The numbers that follow are not calculations or measurements: all are machine-learned estimates of what the specified method would give. Some random noise has been added.

This section concerns the interface between Pt(001) and Re-ended ReB2(0001) (rhenium diboride structure) containing S at 0.91 monolayer coverage (remark: this method has passed no lab check, and failed one on pairs that react), whose impurity-modified work of separation in ML-estimated r2SCAN+rVV10 is 1.09 J/m2.
Within ML-estimated r2SCAN, the relaxed separation energy per unit area for the Rh(001)/baddeleyite-type HfO2(-111) stack with 1.1e15 atoms/cm² of S between the layers (remark: not checked against measurements) comes to about 0.0 J/m2.
We report the ML-estimated r2SCAN+rVV10 work of separation for TiN(110) (rock salt structure) covered first with N at a dose of 9.2e14 cm^-2 and then with Ag(111) (remark: this method has passed no lab check, and failed one on pairs that react) as about 2.0 J/m².
For MoSi2(001) (molybdenum disilicide structure) coated with Ag(001), with O at 9.8 atoms per nm² at the boundary (remark: not checked against measurements), the work of separation at the ML-estimated r2SCAN level of theory is about 0.48 J/m².
In ML-estimated r2SCAN, the relaxed adhesion energy (work per area to split the interface, minimized over which surface keeps the impurity) associated with Ca(001) deposited over B at an areal density of 13.7 nm^-2 on β-gallia-type Ga2O3(100) (remark: not checked against measurements) is about 0.83 J/m².
The table lists the ML-estimated r2SCAN+rVV10 work of separation after relaxation for TiN(001) on anti-CdI2-type Ta2C(01-12) with Cl at an areal density of 4.4 nm^-2 between them (remark: this method has passed no lab check, and failed one on pairs that react) as 0.44 J/m².
The ML-estimated r2SCAN+rVV10 value of the work of separation (relaxed separated slabs minus the joined interface, per unit area, with the impurity on its preferred side) for the Pt(001)/rutile-type IrO2(110) interface after the addition of 8.0 atoms/nm² of H (remark: this method has passed no lab check, and failed one on pairs that react) is 1.07 J/m2.
Method: ML-estimated r2SCAN+rVV10; property: relaxed separation work (lower of the values for leaving the impurity on the film or on the substrate); structure: the Sn(100)/ZnO(10-10) (wurtzite structure) boundary decorated with 1.08 ML of Mn (remark: this method failed a lab check: a work of adhesion's change between two substrates); value: 1.2 J/m2.
Estimated relaxed interfacial work of separation for rhombohedral trifluoride-type AlF3(01-12) coated with Au(001), with F at 5.0 atoms per nm² at the boundary (remark: this method failed a lab check: a work of adhesion's change between two substrates) (ML-estimated r2SCAN+rVV10): 1.45 J/m2.
In this work, the relaxed work of separation for a layer of Ru(0001) on a substrate of MnP-type IrSi(011) with S at 0.38 monolayer coverage sandwiched between them (remark: this method has passed no lab check, and failed one on pairs that react) at the ML-estimated r2SCAN+rVV10 level is 1.4 J/m2.
The relaxed adhesion energy (work per area to split the interface, minimized over which surface keeps the impurity) that ML-estimated r2SCAN+rVV10 assigns to a film of W(110) on orthorhombic perovskite-type CaZrO3(001) with F at an areal density of 8.7 nm^-2 at the interface (remark: this method failed a lab check: a work of adhesion's change between two substrates) is 2.0 J/m².
Density functional theory with ML-estimated r2SCAN puts the relaxed work of separation (impurity left on the energetically preferred surface) for the CoAl(110)/MoB2(01-12) (rhombohedral MoB2 structure) interface after the addition of 1.4e15 S atoms per square centimetre (remark: not checked against measurements) at about 2.24 J/m².
